Rough figures, taken from calculations and perturbed at random.

In the case of the Ba(Hf)–F(O) complex in baddeleyite-type hafnium dioxide, the (−/3−) charge transition level below the CBM from approximate hybrid DFT (HSE06) is about 0.0 eV.
In the approximate PBE0 description of the Si(Ga)–Sn(Ga) complex in IGZO (P2/m, #10, alloy in an ordered configuration) (remark: at or just beyond a band edge in HSE06), the (2+/0) charge transition level below the CBM is 0.5 eV.
The (3+/2+) charge transition level below the CBM for the Si(N)–Ti(Si) complex in β-silicon nitride, according to approximate hybrid DFT (HSE06), is 4.55 eV.
Within the approximate hybrid DFT (HSE06) approximation, the (−/2−) charge transition level below the CBM for the Ga(Al)–V(O) complex in theta-aluminium oxide takes the value about 0.41 eV.
With exchange and correlation described by approximate hybrid DFT (HSE06), the (3−/4−) charge transition level below the CBM for the La(Hf)–Ta(Hf) complex in HZO (Pc, #7, alloy in an ordered configuration) (remark: some electrons of La_Hf–Ta_Hf(-3) may be the host's own; some electrons of La_Hf–Ta_Hf(-4) may be the host's own) is 0.3 eV.
The value we adopt for the approximate hybrid DFT (HSE06) (+/0) charge transition level below the CBM of the Ca(Y)–H(i) complex in cubic yttrium(III) oxide is about 4.67 eV.
In the approximate hybrid DFT (HSE06) description of Al on Ga's site next to interstitial O in β-Ga2O3 (C2/m), the (+/0) charge transition level below the CBM is 2.91 eV.
